Estimates for ideal, clean interfaces

rhombohedral Ba2PCl (10-14) with a B2 PrMg (110) overlayer | estimated r2SCAN+rVV10 (remark: this method failed a lab check: work of separation) | work of separation 0.82 J/m²
trigonal CdAs2O6 (10-10) with a hexagonal Ti (0001) overlayer | estimated r2SCAN+rVV10 (remark: this method failed a lab check: work of separation) | work of separation 5.89 J/m²
α-B6O (10-11) with a TiO2 (101) [P42/mnm] overlayer | estimated r2SCAN+rVV10 | work of separation 3.44 J/m²
Ce(001) on LiYF4(112) (scheelite structure) | estimated r2SCAN+rVV10 (remark: this method failed a lab check: a work of adhesion's change between two substrates) | work of separation 0.79 J/m²
fcc Au (111) with an orthorhombic CoB (110) overlayer | estimated r2SCAN+rVV10 | work of separation 2.62 J/m²
P4132 Mo3Al2C(110) on Fd-3m Lu2Ti2O7(110) | estimated r2SCAN+rVV10 (remark: this method failed a lab check: work of separation) | work of separation 1.58 J/m²
Ca(001) on ScN(001) (rock salt structure) | estimated r2SCAN+rVV10 (remark: this method failed its lab check) | work of separation 0.98 J/m²
cubic RuSi (100) with a cubic HfRu (100) overlayer | estimated r2SCAN+rVV10 (remark: this method failed a lab check: work of separation) | work of separation 5.2 J/m²